Throughout this document, values are a machine-learned model's estimates of what the named functional would produce, not calculations or measurements. Some random noise has been added.

Q: What is the estimated hybrid DFT (HSE06) sequential binding energy (energy with which the preformed neutral cluster holds one further neutral interstitial) for the defect in Ge made by adding one cobalt atom in an interstitial position to a single Sn4V defect? A: about 1.7 eV.
According to estimated hybrid DFT (HSE06), the binding energy (positive if they attract) (between neutral defects) for Al substituting for Ge next to interstitial Au in zinc-blende SiGe (ordered arrangement of the alloy atoms) equals 1.2 eV.
In the case of the Y(Si)–Na(Si) complex in Si (silicon), the pairing energy (> 0 is attractive) for neutral defects from estimated hybrid DFT (HSE06) is 3.1 eV.
Applied to a platinum-for-germanium substitution next to an interstitial nitrogen atom in zinc-blende Si0.5Ge0.5 (F-43m, long-range-ordered alloy), estimated hybrid DFT (HSE06) gives the complex binding energy for neutral pair from neutral constituents (positive if bound) as about 1.09 eV.
Turning to an interstitial nickel atom trapped by a vacant site bordered by four B in substitutional positions in diamond cubic Si (Fd-3m), the estimated hybrid DFT (HSE06) trap binding energy (last interstitial only, all species neutral, positive if trapped) amounts to 1.7 eV.
Density functional theory with estimated hybrid DFT (HSE06) puts the pair binding energy (> 0 is attractive) for neutral pair from neutral constituents for a pair made of a Pd interstitial and a substitutional Be impurity in diamond cubic Si (Fd-3m) at about 2.0 eV.
With exchange and correlation described by estimated hybrid DFT (HSE06), the trap binding energy (last interstitial only, all species neutral, positive if trapped) for elemental silicon (Si) containing interstitial sulfur attached to a complex of one vacancy and one B on adjoining lattice sites is about 5.8 eV.
The total vacancy-dopant binding energy that estimated hybrid DFT (HSE06) assigns to a vacant site bordered by three Ge and one Al in substitutional positions in Si-I (remark: all defects neutral) is 3.18 eV.
The overall cluster binding energy (all species neutral, positive when more stable than the fully separated parts) obtained with estimated hybrid DFT (HSE06) for the dopant-decorated vacancy P3NV in Ge is 6.53 eV.
For a system consisting of a single vanadium interstitial held at a monovacancy with one B substituted in its first shell in Ge, the estimated hybrid DFT (HSE06) capture energy (drop in energy on adding one neutral interstitial to the neutral cluster) is 4.2 eV.
We consider a vacancy decorated with one In and one C on adjacent substitutional sites in diamond-cubic Ge (Fd-3m), for which the estimated hybrid DFT (HSE06) vacancy-dopant cluster binding energy (amount by which the neutral cluster lies below all its isolated neutral parts) is about 1.34 eV.
Checked the estimated hybrid DFT (HSE06) binding energy (positive if they attract) (between neutral defects) for the antimony–sodium complex (Sb_Ge–Na_i) in zincblende Si0.5Ge0.5 (ordered alloy) and got -0.03 eV.
In this work, the E<sub>bind</sub> (positive = bound) for neutral pair from neutral constituents for the O-Mo pair (O<sub>Si</sub>–Mo<sub>i</sub>) in Si-I at the estimated hybrid DFT (HSE06) level is 2.33 eV.
The estimated hybrid DFT (HSE06) value of the binding energy Eb (neutral pair from neutral constituents, positive = bound) for Re on Ge's site next to Sb on Si's site in zinc-blende SiGe (F-43m, an ordered alloy) is 1.3 eV.
The estimated hybrid DFT (HSE06) number for the binding energy of the complex for neutral pair from neutral constituents (positive = bound) of the arsenic–tantalum complex (As_Ge–Ta_Ge) in α-Ge is 0.9 eV.
Estimated hybrid DFT (HSE06) | H at the Si position paired with a Hf interstitial defect (H_Si–Hf_i) in zinc blende SiGe (an ordered alloy) | binding energy (positive if they attract) (between neutral defects) | about 2.8 eV
